According to ML-HSE06 on a learned potential's paths, interstitial radium diffusion in Ta2SrRa3O9 in P63/mmc (ion charge: 2, path: the easiest) has an E_mig of 0.51 eV.

According to ML-HSE06 on a learned potential's paths, interstitial tantalum diffusion in Ta3DyS6 in P6322 (ion charge: 1, path: the easiest) has an E_mig of 1.41 eV.